According to ML-DD-RSH-CAM, Be on N's site in LiBe7N5 (P63/mmc) (remark: further charges may be stable) has a (-1/0) CTL above the VBM of 3.6 eV.
According to ML-hybrid DFT (HSE06), a C-on-O substitution (CO) in ringwoodite (Mg2SiO4) (remark: further charges may be stable) has a (-1/0) CTL above the VBM of 4.4 eV.
According to ML-r2SCAN with HSE06 band edges, Cl on O's site in YCuO2 (R-3m) (remark: further charges may be stable) has a (-1/0) CTL above the VBM of 2.9 eV.
According to ML-DD-RSH-CAM, Cr on Zr's site in ZrNBr (R-3m) (remark: further charges may be stable) has a (-1/0) CTL above the VBM of 1.0 eV.
At the ML-DD-RSH-CAM level, a Li-on-Zn substitution (LiZn) in ZnInAlO4 (Cmcm, orthorhombic) (remark: further charges may be stable) shows a (-1/0) CTL above the VBM of 2.2 eV.
At the ML-hybrid DFT (HSE06) level, a C-on-P substitution (CP) in InAlP2 (R3m, rhombohedral) (remark: further charges may be stable) shows a (-1/0) CTL above the VBM of 0.0 eV.
According to ML-hybrid DFT (HSE06), N on S's site in HgZnS2 (Cm) (remark: further charges may be stable) has a (-1/0) CTL above the VBM of 0.3 eV.
According to ML-r2SCAN+rVV10 with HSE06 band edges, a Te-on-Br substitution (TeBr) in Nb3SBr7 (P3m1, trigonal) (remark: further charges may be stable) has a (-1/0) CTL above the VBM of 1.0 eV.
At the ML-r2SCAN with HSE06 band edges level, interstitial N (N_i) in SrMg2WN4 (Pmn2_1, orthorhombic) (remark: further charges may be stable) shows a (-1/0) CTL above the VBM of 2.3 eV.
According to ML-hybrid DFT (HSE06), a N-on-S substitution (NS) in stannite CuZn2GaS4 (remark: further charges may be stable) has a (-1/0) CTL above the VBM of 0.7 eV.
According to ML-DD-RSH-CAM, interstitial H in Cu2WO4 (P-1) (remark: further charges may be stable) has a (-1/0) CTL above the VBM of 2.9 eV.
At the ML-r2SCAN with HSE06 band edges level, a N-on-O substitution (NO) in BaZnTe2O7 (Ama2, orthorhombic) (remark: further charges may be stable) shows a (-1/0) CTL above the VBM of 1.9 eV.
At the ML-DD-RSH-CAM level, a C-on-As substitution (CAs) in Ba2CaAl2As4 (C2/m, monoclinic) (remark: further charges may be stable) shows a (-1/0) CTL above the VBM of 0.0 eV.
According to ML-hybrid DFT (HSE06), a Li monovacancy (VLi) in KNaLiAs (P-3m1, trigonal) (remark: further charges may be stable) has a (-1/0) CTL above the VBM of 0.3 eV.
At the ML-hybrid DFT (HSE06) level, a Sn-on-Ge substitution (SnGe) in MgGeN2 (I-42d, tetragonal) (remark: further charges may be stable) shows a (-1/0) CTL above the VBM of 4.3 eV.
According to ML-hybrid DFT (HSE06), N on S's site in Cs2Ni3S4 (P63/mmc) (remark: further charges may be stable) has a (-1/0) CTL above the VBM of 1.4 eV.
According to ML-r2SCAN+rVV10 with HSE06 band edges, a Sn-on-Tl antisite defect (SnTl) in SnTl4Se8 (F-43m, cubic) (remark: further charges may be stable) has a (-1/0) CTL above the VBM of 0.7 eV.
At the ML-r2SCAN with HSE06 band edges level, a K-on-Ba substitution (KBa) in Ba5Si2N6 (P2_12_12_1, orthorhombic) (remark: further charges may be stable) shows a (-1/0) CTL above the VBM of 0.6 eV.
At the ML-r2SCAN+rVV10 with HSE06 band edges level, a Se-on-Br substitution (SeBr) in KInBr3 (P-3, trigonal) (remark: further charges may be stable) shows a (-1/0) CTL above the VBM of 1.7 eV.
At the ML-r2SCAN with HSE06 band edges level, a N monovacancy (VN) in C2H2N10Rb2 (P2_1/c, monoclinic) (remark: further charges may be stable) shows a (-1/0) CTL above the VBM of 4.2 eV.
According to ML-DD-RSH-CAM, a Sb monovacancy (VSb) in AlGa7Sb7P (P-1, triclinic) (remark: further charges may be stable) has a (-1/0) CTL above the VBM of 0.4 eV.
According to ML-r2SCAN with HSE06 band edges, F on S's site in Ag2ZnGeS4 (Pc) (remark: further charges may be stable) has a (-1/0) CTL above the VBM of 1.5 eV.
At the ML-r2SCAN with HSE06 band edges level, ruthenium replacing dysprosium in monoclinic dysprosium oxide (C2/m) (remark: further charges may be stable; 4f levels left out) shows a (-1/0) CTL above the VBM of 3.4 eV.
At the ML-hybrid DFT (HSE06) level, Sb at a substitutional site (SbGe) in Ge (P6_3/mmc, hexagonal) (remark: further charges may be stable) shows a (-1/0) CTL above the VBM of 0.6 eV.
According to ML-r2SCAN+rVV10 with HSE06 band edges, a C-on-P substitution (CP) in BaP3 (C2/m, monoclinic) (remark: further charges may be stable) has a (-1/0) CTL above the VBM of 0.8 eV.
According to ML-DD-RSH-CAM, As on Ga's site in SrGa2As2 (P63/mmc) (remark: further charges may be stable) has a (-1/0) CTL above the VBM of 0.4 eV.
According to ML-r2SCAN with HSE06 band edges, a Cr-on-Zn substitution (CrZn) in ZnP2S6 (C2/c, monoclinic) (remark: further charges may be stable) has a (-1/0) CTL above the VBM of 2.3 eV.
According to ML-r2SCAN+rVV10 with HSE06 band edges, a Ca-on-La antisite defect (CaLa) in CaLaAgTe3 (P2_1/m, monoclinic) (remark: further charges may be stable) has a (-1/0) CTL above the VBM of 0.0 eV.
At the ML-hybrid DFT (HSE06) level, a Li-on-Zn substitution (LiZn) in ZnSe (F-43m, cubic) (remark: further charges may be stable) shows a (-1/0) CTL above the VBM of 0.1 eV.
According to ML-hybrid DFT (HSE06), a vanadium-on-Al substitution in AlN (P6_3mc, hexagonal) (remark: further charges may be stable) has a (-1/0) CTL above the VBM of 4.5 eV.
According to ML-r2SCAN with HSE06 band edges, Mg on Al's site in InAlN2 (Pmc21) (remark: further charges may be stable) has a (-1/0) CTL above the VBM of 0.4 eV.
According to ML-PBE0, Nb on Hf's site in HfO2 (Pca21) (remark: further charges may be stable) has a (-1/0) CTL above the VBM of 4.4 eV.